Within ML-r2SCAN, a (01-15)-oriented TiTa2C2 surface (space group R-3m, no. 166) is found to have a surface energy σ of 2.3 J/m². a (0001)-oriented Th4OsCSb2 surface (space group P-3m1, no. 164) was studied in ML-r2SCAN, where its surface energy σ equals 1.0 J/m². Nb replacing Th (Nb_Th) in beta-thorium(IV) chloride was studied in ML-r²SCAN+rVV10 with HSE06 band edges (remark: further charges may be stable), where its ε(-/0) − Ev equals 3.0 eV. Within ML-r²SCAN+rVV10, amorphous Si0.88Al0.12O1.689N0.167 (remark: a learned potential made the glass) is found to have a volumetric mass density of 2.4 g/cc.